| Crystal | Theory | Remark | Interlayer separation energy [J/m^2] |
|---|---|---|---|
| two-layer TlCr$_{2}$S$_{4}$ slab | ML-r²SCAN+rVV10 | this method failed a lab check | 0.393 |
| two-layer CrPS$_{4}$ slab | ML-r²SCAN+rVV10 | this method failed a lab check | 0.254 |
| two-layer BiOI slab | ML-r²SCAN+rVV10 | this method failed a lab check | 0.270 |
| AuTe2I (2L) | ML-r²SCAN+rVV10 | this method failed a lab check | 0.310 |
| bilayer CoFeTe3 | ML-r²SCAN+rVV10 | this method failed a lab check | 0.433 |
| two-layer ZrSeS slab | ML-r²SCAN+rVV10 | this method failed a lab check | 0.278 |
| two-layer VTe$_{2}$ slab | ML-r²SCAN+rVV10 | this method failed a lab check | 0.361 |
| two-layer ZnC$_{4}$H$_{2}$O$_{4}$(H$_{2}$O)$_{2}$ slab | ML-r²SCAN+rVV10 | this method failed a lab check | 0.621 |